Estimated by a model fitted to DFT

crystal	symmetry	system	theory	result
cubic gallium(III) arsenide	-	Mo substitutional on Ga neighboring H at an interstitial site	surrogate HSE06	complex binding energy for (Mo(Ga)–H(i))′ formed from Mo(Ga)^× + H(i)′ (positive = bound) 0.67 eV
cubic cerium dioxide	-	In substitutional on Ce neighboring an O vacancy	ML-estimated HSE06	complex binding energy for (In(Ce)–V(O))^•• formed from In(Ce)^× + V(O)^•• (positive = bound) 0.66 eV
hexagonal La2O3	P-3m1	C on La's site next to Sr on La's site	ML-HSE06	complex binding energy for (C(La)–Sr(La))′′′′′′ formed from C(La)′′′′′ + Sr(La)′ (positive = bound) -0.35 eV
sinoite (disilicon dinitride oxide)	-	N-on-O antisite neighboring a Re substitutional on Si	ML-estimated HSE06	complex binding energy for neutral defects (positive = bound) 2.78 eV
HfZrO4	Pc	Sb on Hf's site next to interstitial Li, an ordered alloy	ML-predicted HSE06	complex binding energy for (Sb(Hf)–Li(i))^× formed from Sb(Hf)′ + Li(i)^• (positive = bound) 0.39 eV
zinc-blende indium(III) phosphide	-	B substitutional on In neighboring a Te substitutional on P	surrogate HSE06	complex binding energy for (B(In)–Te(P))^• formed from B(In)^× + Te(P)^• (positive = bound) 0.25 eV
zincite (zinc(II) oxide)	-	N substitutional on O neighboring a Nb substitutional on Zn	surrogate HSE06	complex binding energy for (N(O)–Nb(Zn))^• formed from N(O)′ + Nb(Zn)^•• (positive = bound) 1.7 eV
monoclinic zirconium dioxide	P2_1/c	B substitutional on Zr neighboring a Se substitutional on O	ML-predicted HSE06	complex binding energy for (B(Zr)–Se(O))^••••• formed from B(Zr)^• + Se(O)^•••• (positive = bound) 3.36 eV
4H-SiC	P63mc	Sn on Si's site next to interstitial F	estimated HSE06	complex binding energy for (Sn(Si)–F(i))^• formed from Sn(Si)^× + F(i)^• (positive = bound) 0 eV
HfSiO4	I41/amd	Cu on Si's site next to Fe on Si's site	ML-estimated HSE06	complex binding energy for (Cu(Si)–Fe(Si))′′′ formed from Cu(Si)′′ + Fe(Si)′ (positive = bound) -0.2 eV
argutite (germania)	-	C substitutional on O neighboring F at an interstitial site	ML-predicted HSE06	complex binding energy for (C(O)–F(i))^•• formed from C(O)^•• + F(i)^× (positive = bound) 3.01 eV
anatase titania	I4_1/amd	N substitutional on O neighboring C at an interstitial site	ML-estimated HSE06	complex binding energy for Fermi energy at mid-gap (positive = bound) -0.27 eV
bixbyite In2O3	Ia-3	C on In's site next to Zn on In's site	ML-HSE06	complex binding energy for (C(In)–Zn(In))^•• formed from C(In)^• + Zn(In)^• (positive = bound) 0.88 eV
m-hafnia	-	O-on-Hf antisite neighboring a Si substitutional on Hf	ML-predicted HSE06	complex binding energy for (O(Hf)–Si(Hf))′′ formed from O(Hf)′′ + Si(Hf)^× (positive = bound) 1.01 eV
cuprite copper(I) oxide	-	Al substitutional on Cu neighboring a Be substitutional on Cu	estimated HSE06	complex binding energy for (Al(Cu)–Be(Cu))^• formed from Al(Cu)^× + Be(Cu)^• (positive = bound) 0.29 eV
alpha-quartz silicon dioxide	P3_221	S substitutional on O neighboring Be at an interstitial site	surrogate HSE06	complex binding energy for neutral defects (positive = bound) 0.35 eV